Mo3Ga/ZnO(0001) stack / ML-r²SCAN with HSE06 band edges (remark: this method failed a lab check) / electron barrier: -0.3 eV
MoIr3/3C-SiC(001) stack / ML-r²SCAN with HSE06 band edges (remark: this method failed a lab check) / electron barrier: 0.8 eV
GdB6/6H-SiC(000-1) stack / ML-r²SCAN with HSE06 band edges (remark: this method failed a lab check; 4f levels left out) / electron barrier: 2.6 eV
ZrNi2Si2/BP(001) stack / ML-r²SCAN with HSE06 band edges (remark: this method failed a lab check) / electron barrier: 1.2 eV
TiGe2/AlGaN2(000-1) stack / ML-r²SCAN with HSE06 band edges (remark: this method failed a lab check) / electron barrier: 1.7 eV
ErPt2/3C-SiC(001) stack / ML-r²SCAN with HSE06 band edges (remark: this method failed a lab check; 4f levels left out) / electron barrier: 0.7 eV
Fe3Si on c-BN(110) / ML-r²SCAN with HSE06 band edges (remark: this method failed a lab check) / electron barrier: 2.9 eV
Ti3Cu4 on AlGaSb2(110) / ML-r²SCAN with HSE06 band edges (remark: this method failed a lab check) / electron barrier: 0.3 eV
RhPb/Si(001) stack / ML-r²SCAN with HSE06 band edges (remark: this method failed a lab check) / electron barrier: 0.6 eV
RuZn3 on Ge(110) / ML-r²SCAN with HSE06 band edges (remark: this method failed a lab check) / electron barrier: 0.6 eV
Nb3Rh/β-Ga2O3(010) stack / ML-r²SCAN with HSE06 band edges (remark: this method failed a lab check) / electron barrier: 0.3 eV
VNi2 on β-Ga2O3(100) / ML-r²SCAN with HSE06 band edges (remark: this method failed a lab check) / electron barrier: 0.3 eV
Nb3Rh/InAlP2(001) stack / ML-r²SCAN with HSE06 band edges (remark: this method failed a lab check) / electron barrier: 1.0 eV
Ag3Sn/α-Ga2O3(0001) stack / ML-r²SCAN with HSE06 band edges (remark: this method failed a lab check) / electron barrier: 1.6 eV
TaNi2Ga on diamond(001) / ML-r²SCAN with HSE06 band edges (remark: this method failed a lab check) / electron barrier: 4.2 eV
CoSn2 on ZnSe(001) / ML-r²SCAN with HSE06 band edges (remark: this method failed a lab check) / electron barrier: 1.1 eV
ZrRuSi/GaAs(001) stack / ML-r²SCAN with HSE06 band edges (remark: this method failed a lab check) / electron barrier: 0.6 eV
ZrVSi/β-Ga2O3(010) stack / ML-r²SCAN with HSE06 band edges (remark: this method failed a lab check) / electron barrier: 0.2 eV
ScCo2/diamond(001) stack / ML-r²SCAN with HSE06 band edges (remark: this method failed a lab check) / electron barrier: 3.9 eV
PdBi2 on diamond(111) / ML-r²SCAN with HSE06 band edges (remark: this method failed a lab check) / electron barrier: 4.1 eV
YAu/β-Ga2O3(-201) stack / ML-r²SCAN with HSE06 band edges (remark: this method failed a lab check) / electron barrier: -0.3 eV
ScPd/Si(001) stack / ML-r²SCAN with HSE06 band edges (remark: this method failed a lab check) / electron barrier: 0.2 eV
HfB2/N-terminated diamond(001) stack / ML-r²SCAN with HSE06 band edges (remark: this method failed a lab check) / electron barrier: 3.5 eV
PdGa5/Si(001) stack, with interfacial Al / ML-r²SCAN with HSE06 band edges (remark: this method failed a lab check) / electron barrier: 0.6 eV